The numbers that follow are not calculations or measurements: all are machine-learned estimates of what the specified method would give. Some random noise has been added.

For the 1NN complex of vanadium at an interstitial site with the Al_Ge substitutional defect in SiGe, ordered as zinc blende (the real alloy is random) (remark: all defects neutral), the binding energy at the ML-predicted HSE06 level of theory is about 1.62 eV.
Note on one Zn atom in an interstitial position in the first coordination shell of Ru on the Sc sublattice in bixbyite Sc2O3 (remark: all defects neutral): pairwise binding energy with ML-predicted HSE06 is 2.0 eV.
According to ML-predicted r2SCAN, the relaxed interfacial work of separation for a film of NiAl(110) on FeSi-type CoSi(001) with H at 9.6 atoms per nm² at the interface (remark: not checked against measurements) equals 1.3 J/m².
If you need the segregation energy (dopant energy at the best interface site minus that inside the semiconductor) for a single In atom replacing Si at the junction of LaGe and Si(111) (remark: an idealized interface), ML-predicted r2SCAN gives -1.31 eV.
The value we adopt for the ML-predicted HSE06 neutral complex binding energy of the H_i defect with a single Zr atom replacing Ge as its nearest neighbour in Ge (Fd-3m) is 1.3 eV.
For a system consisting of C-ended tungsten carbide-type WC(0001) covered first with an amount of B equivalent to 0.46 ML and then with Pd(111) (remark: this method has passed no lab check, and failed one on pairs that react), the ML-predicted r2SCAN+rVV10 relaxed film-substrate work of separation is 2.5 J/m2.
The bulk-to-interface transfer energy (dopant energy at the best interface site minus that in the semiconductor) obtained with ML-predicted r2SCAN for interstitial C located at the Si(001)/HfSn boundary (remark: an idealized interface) is -2.41 eV.
Going by ML-predicted r2SCAN, the relaxed film-substrate work of separation for the Au(001)-on-CaMoO4(001) (scheelite structure) interface carrying H at a dose of 2.8e14 cm^-2 (remark: not checked against measurements) should be 0.1 J/m².
Q: What is the ML-predicted r2SCAN minimum segregation energy (interface minus semiconductor interior, at the most favourable site) for Cr at an interstitial site sitting between the NbGe2 film and the Si(110) surface (remark: an idealized interface)? A: -2.0 eV.
Here the relaxed work of adhesion for the In(101)/Ti5Si3(10-10) (Mn5Si3 structure) stack with 1.00 ML of Mn between the layers (remark: not checked against measurements) is given by ML-predicted r2SCAN as about 2.8 J/m².
In ML-predicted r2SCAN, the dopant segregation energy associated with interstitial B at the interface between Mo3Ge and Si(111) (remark: an idealized interface) is -3.08 eV.
